Estimates, from a fitted model

Columns: ML-estimated band gap [eV]; ML-estimated linear coefficient of thermal expansion [ppm/K]; ML-estimated Debye temperature [K]
Eu0.25Pb0.75Se | 0.65, 18, 174
Gd1.92Sm0.08S3 | 2.45, 13, 286
Li2Ga2GeS5.92Te0.08 | 3.48, 10, 312
AgInPt2S4 | 1.32, 5.9, 200
ZnCd4Ga12As12S5 | 1.60, 7.0, 297
Ba1.99Ca0.01LaNbCe0.016O6.032 | 3.95, 7.8, 335
Sc2WO6 | 3.91, 5.9, 559
AgInZrS4 | 1.61, 9, 231
Li1.4Na0.6In2GeSe6 | 2.41, 12, 196
Al1.55Cu0.45Se2.65 | 2.71, 9, 271
Cd3Se4 | 1.38, 9, 176
K0.07Cs0.93PbI3 | 1.84, 33, 103
RhBr3 | 1.50, 23, 164
Ho0.3Lu0.7VO4 (#141) | 3.68, 4.6, 409
Cs0.15LiTiS4Au2.85 | 1.62, 15, 176
In0.09Ga0.91N | 2.94, 4.3, 591